According to ML-DFT (r2SCAN), K3Ta3Br4Cl8O3 (C2) has an electronic permittivity of 3.26. According to ML-DFT (r2SCAN), the Cu(Au) alloy at 500 K has a free energy of segregation to grain boundaries of -0.33 eV. According to ML-DFT (r2SCAN), Na₂MgNbP₂HO₁₀ (P2₁/c, no. 14) has a mean electron effective mass of 6.5 electron masses. According to ML-DFT (r2SCAN), Sc₂MnNi₃Ag₆ (P6̄m2, no. 187) has a plasma frequency of 3.98 eV. At the ML-r2SCAN on a learned potential's paths level, Sc diffusion via vacancies in Sc₂O₃ (Ia3̄, no. 206) (ion charge: 3, path: the easiest) shows a migration barrier of 2.32 eV. According to ML-DFT (r2SCAN), LaYPdAg (F4̄3m, no. 216) has a plasma frequency of 4.80 eV. According to ML-DFT (r2SCAN), the (010) surface of Y4RuGa (C2/c) has a work function of 2.99 eV. According to ML-r2SCAN+rVV10, ordered HgTe₀.₂₅Se₀.₇₅ (I4̄2m, no. 121) has a shear modulus of 12.7 GPa. At the ML-r2SCAN on a learned potential's paths level, migration of the Cr interstitial in LiMgCr₄S₈ (F4̄3m, no. 216) (path: the easiest) shows a migration barrier of 1.00 eV. At the ML-r2SCAN+rVV10 level, cubic GaN(100) with a tetragonal MgAs₄(100) overlayer (remark: this method failed a lab check) shows a work of separation of 2.29 J/m². At the ML-r2SCAN with HSE06's shift level, amorphous Sb6Te89S5 (remark: a learned potential made the glass; this method failed a lab check) shows an estimated Tauc gap of 0.46 eV. According to ML-r2SCAN with hybrid band edges, amorphous La2Si2O7 on monolayer WS2 (remark: a learned potential made the glass; this method failed a lab check) has an electron barrier of 3.00 eV.